Compound & Space group & Case & Functional & Remark & Result \\
\hline
triclinic ScTaO$_3$S & P$\bar{1}$ & - & ML-r2SCAN+rVV10 & - & bulk modulus 157 GPa \\
Y$_3$TaO$_7$(010) with a terbium monotelluride (100) overlayer & - & - & ML-r2SCAN+rVV10 & this method failed a lab check & work of separation 0.9 J/m² \\
hexagonal HoBr$_3$ & P6$_3$/m & - & ML-HSE06 & - & electronic permittivity 3.9 \\
rhombohedral CuGe$_6$P$_2$IrS$_{15}$ & R$\bar{3}$m & - & ML-HSE06+D3 & - & estimated band gap 1.5 eV \\
monoclinic AlWO$_4$ & C2/m & H in an interstitial position ($\mathrm{H_{i}}$), in the growth that favours it most & ML-r2SCAN with HSE06 band edges & further charges may be stable & formation energy with Fermi level in mid gap 0.5 eV \\
Ru(0001) on TiO2-ended BaTiO3(001) (cubic perovskite structure) & - & - & ML-r2SCAN+rVV10 with HSE06 band edges & - & electron barrier 0.2 eV \\
orthorhombic KScO$_2$ & Pbca & - & ML-r2SCAN & - & electronic permittivity by r2SCAN 3.1 \\
monoclinic BiAsO$_4$ & C2/c & Tm replacing O ($\mathrm{Tm_{O}}$) & ML-HSE06 & further charges may be stable; 4f levels left out & transition level above valence band (+1/0) 2.9 eV \\
monoclinic Al$_3$Ag$_3$Mo$_4$W$_2$O$_{24}$ & C2/c & - & ML-r2SCAN & - & electron effective mass 9 electron masses \\
single-layer zirconium nitride chloride/zirconium silicon sulfide & - & - & ML-r2SCAN+rVV10 & - & unrelaxed work of separation 0.2 J/m² \\
hexagonal InNb$_3$S$_6$ & P6$_3$22 & neutral S-site vacancy ($\mathrm{V_{S}}$), S-rich & ML-r2SCAN & - & formation energy 3.5 eV \\
monoclinic ZnSeO$_4$·2H$_2$O & C2/c & - & ML-r2SCAN+rVV10 & without LO-TO splitting & highest zone-center phonon 3613 cm⁻¹ \\
single-layer bismuth oxyiodide/PdBi$_2$ & - & - & ML-r2SCAN+rVV10 & - & unrelaxed work of separation 0.3 J/m² \\
orthorhombic Sn$_2$OClF & Cmme & - & ML-r2SCAN & - & electronic permittivity 4.8 \\
TiPt$_8$ in contact with AlGaN$_2$(000$\bar{1}$) & - & - & ML-r2SCAN & - & interface energy 1.1 J/m² \\
interface of gallium antimonide with In$_x$Ga$_{1-x}$As (x = 0.625) on a (001) InAs substrate & - & - & ML-HSE06 + spin-orbit coupling & this method failed a lab check & hole barrier from the first layer into the second 0.5 eV \\
alumina with a Tc$_3$Rh overlayer, with 4.5 O/nm² at the interface & - & - & ML-r2SCAN & a learned potential made the glass; this method failed a lab check & effective work function 5.1 eV \\
TaBN & Cmcm & - & ML-r2SCAN & - & plasma frequency 5.8 eV \\
Ca2MgH6 & Cmmm & (010) surface & ML-r2SCAN & - & surface energy 0.4 J/m² \\
hexagonal Sr$_3$GaO$_2$ & P$\bar{6}$m2 & - & ML-HSE06 & - & estimated band gap 0.0 eV \\
orthorhombic CaSnO$_2$ & Pbca & (1 0 0) slab & ML-r2SCAN & - & ionization energy 5.2 eV \\
monoclinic NiFe$_3$Si$_2$O$_8$(OH) & P2$_1$/c & - & ML-r2SCAN+U & - & formation energy -2.1 eV per atom \\
hexagonal Li$_6$NbAsO$_8$ & P$\bar{6}$m2 & - & ML-HSE06 & - & electronic permittivity 3.4 \\
cubic Ba$_2$CaRhO$_6$ & Fm$\bar{3}$m & (1 1 1) slab & ML-r2SCAN & - & ionization energy 3.1 eV \\
monoclinic CaGeSiO$_5$ & C2/c & Li replacing Ca ($\mathrm{Li_{Ca}}$) & ML-HSE06 & further charges may be stable & transition level above valence band (0/-1) 0.9 eV \\
δ-NbN(100)/aluminum tantalate (010) Schottky contact & - & - & ML-r2SCAN+rVV10 with HSE06 band edges & this method failed a lab check & electron barrier 0.5 eV \\
tetragonal C$_{24}$H$_{20}$BSc & I$\bar{4}$2m & - & ML-r2SCAN and r2SCAN+rVV10 & - & electronic permittivity 3.0 \\
In$_{0.6}$Y$_{0.4}$O$_{1.5}$–single-layer molybdenum disulfide interface & - & - & ML-r2SCAN with hybrid band edges & a learned potential made the glass; this method failed a lab check & electron barrier 0.7 eV \\
orthorhombic SrSc$_3$O$_5$ & Cmcm & (0 1 0) slab & ML-r2SCAN & - & surface energy 1.1 J/m² \\
Bi2Ti2O7 & Fd-3m & Mn on Ti's site & ML-HSE06 & further charges may be stable & transition level above valence band (+1/0) 0.4 eV \\
amorphous HfO$_2$–Al$_2$O$_3$ (71.8 mol% HfO$_2$, 28.2 mol% Al$_2$O$_3$) & - & - & ML-r2SCAN+rVV10 & a learned potential made the glass & Young's modulus 156 GPa \\
Sc2MgHf & P4/mmm & (101) surface & ML-PBEsol & - & work function 3.5 eV \\